# Learned estimates of DFT results for materials that may not exist

rubidium tetrafluoroaurate (RbAuF4) (space group I4/mcm, No. 140); ML-r2SCAN shifted to the HSE06 gap; birefringence at 589 nm 0.080
Cd3Se2F2 (space group P2_1/c, No. 14); ML-r2SCAN shifted to the HSE06 gap; birefringence at 589 nm 0.196
SrY4Si3O13 (space group I41/acd); ML-r2SCAN shifted to the HSE06 gap; birefringence at 589 nm 0.0076
NaC2O3Sb2H3 (space group P2_1/m, No. 11); ML-r2SCAN shifted to the HSE06 gap; birefringence at 589 nm 0.35
Cs3AsSO3 (space group P-1); ML-r2SCAN+rVV10 shifted to the HSE06 gap; birefringence at 589 nm 0.064
MnP3Ir4S16 (space group P1, No. 1); ML-r2SCAN+rVV10 shifted to the HSE06 gap; birefringence at 589 nm 0.53
Na5YF8 (space group Cmmm); ML-r2SCAN+U shifted to the HSE06 gap; birefringence at 589 nm 0.0058
HfTlZn2SnCl11 (space group C2/c, No. 15); ML-r2SCAN+rVV10 shifted to the HSE06 gap; birefringence at 589 nm 0.036
CoGeF3 (space group Pbca); ML-r2SCAN+U shifted to the HSE06 gap; birefringence at 589 nm 0.048
Te2H8N10O4 (space group P2_1/c, No. 14); ML-r2SCAN+rVV10 shifted to the HSE06 gap; birefringence at 589 nm 0.34
Sc4PbSi2Se6 (space group C2, No. 5); ML-r2SCAN shifted to the HSE06 gap with spin–orbit coupling; birefringence at 589 nm 0.45
H3C13SeClOF6 (space group P-1, No. 2); ML-r2SCAN+rVV10 shifted to the HSE06 gap; birefringence at 589 nm 0.75
Sb3Te4S7Br5 (space group P1, No. 1); ML-r2SCAN+rVV10 shifted to the HSE06 gap; birefringence at 589 nm 0.80
HfTaSe2Br3O7 (space group R-3, No. 148); ML-r2SCAN+rVV10 shifted to the HSE06 gap; birefringence at 589 nm 0.180
HgAuF4 (space group Fddd, No. 70); ML-r2SCAN shifted to the HSE06 gap; birefringence at 589 nm 0.36
Ca3Ga2As4 (space group Pnnm, No. 58); ML-r2SCAN+rVV10 shifted to the HSE06 gap; birefringence at 589 nm 0.28
LuKF4 (space group P3_121, No. 152); ML-r2SCAN shifted to the HSE06 gap; birefringence at 589 nm 0.0045
Ra4Zn3Te3Pb2O18 (space group R3, No. 146); ML-r2SCAN shifted to the HSE06 gap; birefringence at 589 nm 0.0129
FrRbCe2Mg2Te6 (space group P-1, No. 2); ML-r2SCAN+rVV10 shifted to the HSE06 gap; birefringence at 589 nm 0.092
Rb2TeF6 (space group P6_3/mmc, No. 194); ML-r2SCAN shifted to the HSE06 gap; birefringence at 589 nm 0.038
Sr2CdZrS5 (space group Cmc2_1, No. 36); ML-r2SCAN shifted to the HSE06 gap; birefringence at 589 nm 0.193
cesium copper trichloride (CsCuCl3) (space group P2_1/c, No. 14); ML-r2SCAN shifted to the HSE06 gap; birefringence at 589 nm 0.216
K3Rb3Bi2 (space group R-3m, No. 166); ML-r2SCAN+rVV10 shifted to the HSE06 gap; birefringence at 589 nm 0.25
GaSnBrCl4 (space group C2/m, No. 12); ML-r2SCAN+rVV10 shifted to the HSE06 gap; birefringence at 589 nm 0.114